Within ML-r²SCAN, Y$_2$NiTa$_3$Ge$_4$ (space group #164) is found to have a longitudinal sound speed of 5.1 km/s. Within ML-r²SCAN, Y$_2$NiIr$_3$Ge$_4$ (space group #115) is found to have a longitudinal sound speed of 4.6 km/s. Within ML-r2SCAN+rVV10, Ba$_4$Sc$_9$CoCu$_4$ (space group #123) is found to have a longitudinal sound speed of 3.7 km/s. TiCoSn$_2$ (space group #123) was studied in ML-r²SCAN, where its longitudinal sound speed equals 4.7 km/s. Al$_2$(CN$_2$)$_3$ (space group #42) was studied in ML-r²SCAN, where its longitudinal sound speed equals 8.7 km/s. Ru$_4$GaAl$_4$Ge (space group #99) was studied in ML-r²SCAN, where its longitudinal sound speed equals 6.6 km/s. BaAg$_2$Ga$_3$ (space group #1) was studied in ML-r²SCAN, where its longitudinal sound speed equals 3.6 km/s. Ba6In5As (space group R-3c) was studied in ML-r²SCAN, where its longitudinal sound speed equals 2.8 km/s. Tl$_2$CuPt$_2$Au$_2$ (space group #47) was studied in ML-r²SCAN, where its longitudinal sound speed equals 3.0 km/s. Mn$_2$Ta$_3$S$_6$ (space group #20) was studied in ML-r2SCAN+rVV10, where its longitudinal sound speed equals 4.6 km/s. Ba$_5$Au$_2$N$_2$ (space group #12) was studied in ML-r2SCAN+rVV10, where its longitudinal sound speed equals 2.4 km/s. Hg4Se3S (space group I-42m) was studied in ML-r2SCAN+rVV10, where its longitudinal sound speed equals 3.0 km/s. C$_{14}$H$_{20}$N$_2$O$_{10}$ (space group #2) was studied in ML-r2SCAN+rVV10, where its longitudinal sound speed equals 4.4 km/s. CaMgCrO4F (space group C2/c) was studied in ML-r2SCAN+U, where its longitudinal sound speed equals 6.6 km/s. Sr$_2$CuPt$_2$ (space group #71) was studied in ML-r²SCAN, where its longitudinal sound speed equals 3.6 km/s. HoCr$_2$Si$_2$ (space group #139) was studied in ML-r²SCAN, where its longitudinal sound speed equals 5.5 km/s. CrSe$_3$O$_9$ (space group #15) was studied in ML-r²SCAN, where its longitudinal sound speed equals 3.7 km/s. SrCa$_2$Zn (space group #81) was studied in ML-r²SCAN, where its longitudinal sound speed equals 3.6 km/s. Within ML-r2SCAN+rVV10, La28Tm7Bi3Te18Se7 (space group P63/mmc) is found to have a longitudinal sound speed of 3.8 km/s. Zr$_4$CoP (space group #124) was studied in ML-r²SCAN, where its longitudinal sound speed equals 5.4 km/s. Ti$_2$Ni$_3$F$_{20}$ (space group #43) was studied in ML-r²SCAN, where its longitudinal sound speed equals 4.1 km/s. Within ML-r²SCAN, Ba$_7$V$_3$O$_{15}$ (space group #1) is found to have a longitudinal sound speed of 4.3 km/s. Within ML-r²SCAN, Cs$_2$CdGe$_4$ (space group #216) is found to have a longitudinal sound speed of 2.8 km/s. Within ML-r²SCAN, ZnP2 (space group P21/c) is found to have a longitudinal sound speed of 6.2 km/s.